Calculated results with some random noise added

| crystal | case | theory | remark | pair binding energy (neutral pair from neutral constituents, positive if bound) [eV] |
|---|---|---|---|---|
| monoclinic HfO2 | Mg–Sr complex (Mg_Hf–Sr_Hf) | approximate DFT-HSE06 | the host may rearrange around Mg_Hf–Sr_Hf(0); the host may rearrange around Sr_Hf(0) | 1.14 |